Surrogate-model predictions

ZrO2 (P42/nmc), Ta migration by the interstitial mechanism, tetragonal, charge +2 / ML-estimated r²SCAN / migration barrier 2.1 eV
4H-silicon carbide (P6_3mc, No. 186), In diffusing interstitially, q=+1 / estimated r²SCAN / migration barrier 2.38 eV
zincblende boron nitride (F-43m, No. 216), Br diffusing interstitially, q=+3 / estimated r²SCAN / migration barrier 3.49 eV
wurtzite zinc oxide (P6_3mc, No. 186), Zn-vacancy-assisted migration of Zn-site Fe, q=-1 / surrogate HSE06 / migration barrier 1.15 eV
Ga2O3 (C2/m), Mn migration by the vacancy mechanism, β-phase, on Ga's site, paired with a vacancy of Ga, charge -1 / ML-HSE06 / migration barrier 2.54 eV
ZrSiO4 (I41/amd), Se migration by the interstitial mechanism, zircon-type, charge +6 / ML-r²SCAN / migration barrier 2.12 eV
wurtzite beryllium oxide (P6_3mc, No. 186), Hf diffusing interstitially, q=+4 / estimated r²SCAN / migration barrier 2.8 eV
θ-aluminum oxide (C2/m, No. 12), Al-vacancy-assisted migration of Al-site Ba, q=-4 / estimated r²SCAN / migration barrier 3.03 eV
bixbyite indium(III) oxide (Ia-3, No. 206), C diffusing interstitially, q=+4 / ML-r²SCAN / migration barrier 1.77 eV